Predictions of a model fitted to DFT for possibly hypothetical materials

Calculations on Y7B7PtO23 in #62 (temperature: 300) with ML-r2SCAN yield a r2SCAN-BTE orientationally averaged lattice thermal conductivity at room temperature in the isotopically pure limit of 5.4 W/mK. With ML-r2SCAN+rVV10, we obtain for bilayer CrPS3 (remark: this method failed a lab check) a separation energy per unit area of 0.270 J/m2. Calculations on the (001) Cd2TeS surface in #122 (from the bulk band edges) with ML-HSE06 yield an ionization potential of 5.76 eV. Calculations on the (111) surface of YScFeAs5 in Cmcm with ML-r2SCAN yield a work function Φ of 4.38 eV. Calculations on KAs in #19 (at 300 kelvin) with ML-r2SCAN+rVV10 yield a monoisotopic lattice thermal conductivity of 0.75 W/mK. Calculations on CaZrSb2 in #166 with ML-r2SCAN+rVV10 yield a plasma frequency ω_p of 2.62 eV. Calculations on Al0.125Ga0.875As/ZnS0.75Te0.25 on Si(001) with ML-HSE06 + spin-orbit coupling (remark: this method failed a lab check) yield a valence band offset (Al0.125Ga0.875As relative to ZnS0.75Te0.25) of 0.72 eV. Calculations on N on C's site in LiB13C2 in Imma (in the growth that favours it most) with ML-r2SCAN with HSE06 band edges (remark: further charges may be stable) yield a midgap formation energy of 1.60 eV. Calculations on K7Ca2ThF15 in Cm with ML-DD-r2SCANH with spin-orbit coupling yield an estimated bandgap of 11.24 eV. Calculations on PdCoO2 (01-12) (R-3m)/Ta2O5 (110) (C2/c) with ML-r2SCAN+rVV10 with HSE06 band edges (remark: this method failed a lab check) yield an electron barrier height of 2.27 eV. With ML-r2SCAN+rVV10 with HSE06 band edges, we obtain for the ZnAl2O4 (110) (Fd-3m)/TeO2 (101) (P41212) heterojunction a valence band offset (ZnAl2O4 relative to TeO2) of -0.47 eV. With ML-r2SCAN+rVV10 and HSE06, we obtain for Na6CoS4 in #2 an ε_∞ of 3.58. With an ML model of a learned potential, we obtain for non-crystalline SiTaTiSrOxNy (Si:Ta:Ti:Sr = 48:20:16:16, O:N = 77:23) a density of 4.23 g/cm³. Calculations on the InP0.375As0.625/Ga0.6875In0.3125As heterojunction, coherently strained to (001)-oriented GaAs0.5P0.5 with ML-HSE06 + spin-orbit coupling (remark: this method failed a lab check) yield a conduction band offset (In0.3125Ga0.6875As relative to InAs0.625P0.375) of 0.22 eV. Calculations on crystalline TiAlN2 on amorphous SiO2 with ML-r2SCAN (remark: a learned potential made the glass) yield an unrelaxed W_sep of 1.21 J/m2. Calculations on Tl4FeSi2TeO12 in #4 with ML-HSE06 yield an estimated bandgap of 2.82 eV.